Provenance: each value below was estimated by a machine-learned model emulating the named method, and none was calculated or measured. Some random noise has been added.

As for the Ba(110)/tungsten carbide-type MoC(10-10) stack with an amount of B equivalent to 0.83 ML between the layers (remark: not checked against measurements), the relaxed separation energy per unit area with ML-estimated r2SCAN comes out at about 2.60 J/m2.
ML-estimated r2SCAN | the Re(0001)/Pb-ended tetragonal perovskite-type PbTiO3(100) stack with 6.1e14 atoms/cm² of N between the layers (remark: not checked against measurements) | interfacial work of separation (both surfaces relaxed, impurity retained by the one that binds it more strongly) | about 0.3 J/m²
[ML-estimated r2SCAN+rVV10] The relaxed film-substrate work of separation for Cr(110) on baddeleyite-type HfO2(-111) with Ti at 11.5 atoms per nm² trapped beneath the film (remark: this method failed a lab check: a work of adhesion's change between two substrates) is about 2.55 J/m2.
Property: interfacial work of separation; system: Cu(001) on N-ended tungsten carbide-type TaN(10-12) with 1.1e15 atoms/cm² of H where the two meet (remark: this method has passed no lab check, and failed one on pairs that react); ML-estimated r2SCAN+rVV10 value: 1.3 J/m2.
